Q: What does ML-r2SCAN+D4 give for V2Mg (space group P-42m)?
A: The predicted band gap is 0.00 eV.

Task: estimate the ML-r2SCAN+rVV10 result for UCa2O2Cl4 (space group C2/m).
Answer: predicted band gap 1.09 eV

Task: estimate the ML-r2SCAN+U result for Cu3ZnCo4O12 (space group Pm).
Answer: predicted band gap 0.04 eV

Q: What does ML-r2SCAN+rVV10 give for BaAg2Se2 (space group P-3m1)?
A: The predicted band gap is 1.08 eV.

Task: estimate the ML-r2SCAN+rVV10 result for ordered Cs0.6Na0.4Br (space group Pnma).
Answer: predicted band gap 4.75 eV

Q: What does ML-r²SCAN give for Y2ClMg4 (space group R-3m)?
A: The predicted band gap is 0.00 eV.

Task: estimate the ML-r²SCAN result for RhAgS2 (space group P2/c).
Answer: predicted band gap 0.66 eV

Task: estimate the ML-r²SCAN result for Na4SNb5O15 (space group C2/m).
Answer: predicted band gap 0.24 eV

Task: estimate the ML-r²SCAN result for GaAu4Ba2Si3 (space group P-4m2).
Answer: predicted band gap 0.00 eV

Task: estimate the ML-optB86b-vdW result for AlCa2 (space group R-3m).
Answer: predicted band gap 0.00 eV

Q: What does ML-r²SCAN give for Sc2Si7Sn4Ge3Ir (space group P-3m1)?
A: The predicted band gap is 0.00 eV.

Task: estimate the ML-r2SCAN+rVV10 result for SnBiBS4 (space group P2_1).
Answer: predicted band gap 1.76 eV